Machine-learning estimates, not calculations

compound & method & remark & result \\
\hline
Fm-3m Fe3Si(110) on P6/mmm YbSi2(10-11) & ML-r2SCAN+rVV10 & - & work of separation per unit area 2.67 J m⁻² \\
Im-3m W(110) on P-43m Cu3NbSe4(110) & ML-r2SCAN+rVV10 & this method failed a lab check: work of separation & work of separation per unit area 1.83 J m⁻² \\
P-3m1 Pr2O2S(01-11) on R-3m ScAlCO(01-12) & ML-r2SCAN+rVV10 & - & work of separation per unit area 0.79 J m⁻² \\
MgTiO3(0001)/Al3Sc(111) interface & ML-r2SCAN+rVV10 & this method failed a lab check: a work of adhesion's change between two substrates & interface separation energy 0.97 J m⁻² \\
hexagonal ZrB2(10-11) on hexagonal MgB2(10-11) & ML-r2SCAN+rVV10 & - & work of separation per unit area 5.02 J m⁻² \\
Re(0001) on Al-ended Ti3AlC2(0001) (312 MAX structure) & ML-r2SCAN+rVV10 & this method has passed no lab check, and failed one on pairs that react & interface separation energy 4.16 J m⁻² \\
Pb(001) on TaN-ended Ta2N(10−11) (ε-Fe2N structure) & ML-r2SCAN+rVV10 & this method has passed no lab check, and failed one on pairs that react & interface separation energy 1.53 J m⁻² \\
baddeleyite-structured ZrO2(001)/Sb(0001) interface & ML-r2SCAN+rVV10 & this method failed a lab check: a work of adhesion's change between two substrates & interface separation energy 0.44 J m⁻² \\